# Estimates from a network trained on simulations for real and hypothetical materials (not calculations)

When CuPdFeF6 in P42nm is calculated with ML-r²SCAN+U, the κ_min is 1.0 W/(m·K).
When Sc3Rh4Si in P4/mmm is calculated with ML-DFT (r2SCAN) (remark: probably metallic, and in good metals electrons carry most of the heat), the κ_min is 1.0 W/(m·K).
When ZrBi3 in Im-3, cubic is calculated with ML-r²SCAN+rVV10 (remark: probably metallic, and in good metals electrons carry most of the heat), the κ_min is 0.36 W/(m·K).
We ran ML-DFT (r2SCAN) on Cu3Au2Ga4 in C2/m, monoclinic (remark: probably metallic, and in good metals electrons carry most of the heat) and found that its κ_min is 0.64 W/(m·K).
When Ti3V2In3 in P63/mcm is calculated with ML-DFT (r2SCAN) (remark: probably metallic, and in good metals electrons carry most of the heat), the κ_min is 0.9 W/(m·K).
We ran ML-DFT (r2SCAN) on La6FGa5 in Cmmm, orthorhombic (remark: probably metallic, and in good metals electrons carry most of the heat) and found that its κ_min is 0.49 W/(m·K).
When Ti5Rh6Zn in Immm, orthorhombic is calculated with ML-DFT (r2SCAN) (remark: probably metallic, and in good metals electrons carry most of the heat), the κ_min is 1.0 W/(m·K).
When Mo8H8N2Se in P-1, triclinic is calculated with ML-r²SCAN+rVV10 (remark: probably metallic, and in good metals electrons carry most of the heat), the κ_min is 1.3 W/(m·K).
We ran ML-DFT (r2SCAN) on SrNi2P2 in Immm, orthorhombic (remark: probably metallic, and in good metals electrons carry most of the heat) and found that its κ_min is 0.9 W/(m·K).
We ran ML-DFT (r2SCAN) on Sr2Pd3CuAl4 in P-4m2, tetragonal (remark: probably metallic, and in good metals electrons carry most of the heat) and found that its κ_min is 0.63 W/(m·K).
We ran ML-DFT (r2SCAN) on UCa2Ge in Cmcm, orthorhombic (remark: probably metallic, and in good metals electrons carry most of the heat) and found that its κ_min is 0.49 W/(m·K).
We ran ML-DFT (r2SCAN) on Bi10SiF6 in P-1, triclinic and found that its κ_min is 0.27 W/(m·K).